Output of a DFT surrogate for materials that may not exist

ML-r²SCAN with HSE06's shift gives amorphous La66Te25Hf9 oxide (remark: a learned potential made the glass; this method failed a lab check) a predicted Tauc optical gap of 3.92 eV.

ML-r²SCAN with HSE06's shift predicts that amorphous P0.33Ge0.3Sb0.28Si0.09 (remark: a learned potential made the glass; this method failed a lab check) has a predicted Tauc optical gap of 0.47 eV.

ML-r²SCAN with HSE06's shift predicts that amorphous S0.59Sb0.27La0.14 (remark: a learned potential made the glass; this method failed a lab check) has a predicted Tauc optical gap of 1.96 eV.

ML-r²SCAN with HSE06's shift gives amorphous TeHfOx (Te:Hf = 53:47) (remark: a learned potential made the glass; this method failed a lab check) a predicted Tauc optical gap of 3.85 eV.

ML-r²SCAN with HSE06's shift gives amorphous Al62La19Y15Sn4 oxide (remark: a learned potential made the glass; this method failed a lab check) a predicted Tauc optical gap of 5.49 eV.

ML-r²SCAN with HSE06's shift gives amorphous Zn0.82Ga0.1W0.08Ox (remark: a learned potential made the glass; this method failed a lab check) a predicted Tauc optical gap of 2.88 eV.

ML-r²SCAN with HSE06's shift gives amorphous Y0.81Si0.19Ox (remark: a learned potential made the glass; this method failed a lab check) a predicted Tauc optical gap of 5.56 eV.

ML-r²SCAN with HSE06's shift predicts that amorphous Hf0.62P0.21Ca0.17O1.94 (remark: a learned potential made the glass; this method failed a lab check) has a predicted Tauc optical gap of 5.83 eV.

ML-r²SCAN with HSE06's shift predicts that amorphous Ge21P7Se61S11 (remark: a learned potential made the glass; this method failed a lab check) has a predicted Tauc optical gap of 1.80 eV.

ML-r²SCAN with HSE06's shift predicts that amorphous Zr0.49Ba0.35Mg0.09Si0.07O1.56 (remark: a learned potential made the glass; this method failed a lab check) has a predicted Tauc optical gap of 5.27 eV.

ML-r²SCAN with HSE06's shift gives amorphous Se0.36B0.33Sb0.23Te0.08 (remark: a learned potential made the glass; this method failed a lab check) a predicted Tauc optical gap of 1.21 eV.

ML-r²SCAN with HSE06's shift gives amorphous Si0.92Al0.05P0.03Ox (remark: a learned potential made the glass; this method failed a lab check) a predicted Tauc optical gap of 7.78 eV.

ML-r²SCAN with HSE06's shift gives amorphous Te0.5Se0.27Ge0.23 (remark: a learned potential made the glass; this method failed a lab check) a predicted Tauc optical gap of 0.86 eV.

ML-r²SCAN with HSE06's shift gives amorphous silicon magnesium oxynitride (Si0.84Mg0.16O0.939N0.601) (remark: a learned potential made the glass; this method failed a lab check) a predicted Tauc optical gap of 5.33 eV.

ML-r²SCAN with HSE06's shift gives amorphous Se0.74Te0.21Ag0.05 (remark: a learned potential made the glass; this method failed a lab check) a predicted Tauc optical gap of 0.82 eV.

ML-r²SCAN with HSE06's shift predicts that amorphous La63Si37 oxide (remark: a learned potential made the glass; this method failed a lab check) has a predicted Tauc optical gap of 5.85 eV.

ML-r²SCAN with HSE06's shift predicts that amorphous zinc strontium oxynitride (Zn0.53Sr0.47O0.715N0.19) (remark: a learned potential made the glass; this method failed a lab check) has a predicted Tauc optical gap of 2.45 eV.

ML-r²SCAN with HSE06's shift predicts that amorphous Cu81Sc19 oxynitride with 47% N (remark: a learned potential made the glass; this method failed a lab check) has a predicted Tauc optical gap of 2.56 eV.

ML-r²SCAN with HSE06's shift gives amorphous Se0.65Cr0.18Sb0.17 (remark: a learned potential made the glass; this method failed a lab check) a predicted Tauc optical gap of 1.34 eV.

ML-r²SCAN with HSE06's shift predicts that amorphous S0.56Ga0.28Ge0.16 (remark: a learned potential made the glass; this method failed a lab check) has a predicted Tauc optical gap of 1.91 eV.

ML-r²SCAN with HSE06's shift predicts that amorphous Si92Ta8 oxide (remark: a learned potential made the glass; this method failed a lab check) has a predicted Tauc optical gap of 6.15 eV.

ML-r²SCAN with HSE06's shift gives amorphous As0.48Se0.32Ge0.2 (remark: a learned potential made the glass; this method failed a lab check) a predicted Tauc optical gap of 1.06 eV.

ML-r²SCAN with HSE06's shift gives amorphous Fe66Al34 oxide (remark: a learned potential made the glass; this method failed a lab check) a predicted Tauc optical gap of 3.95 eV.

ML-r²SCAN with HSE06's shift predicts that amorphous Se0.73Si0.27 (remark: a learned potential made the glass; this method failed a lab check) has a predicted Tauc optical gap of 2.20 eV.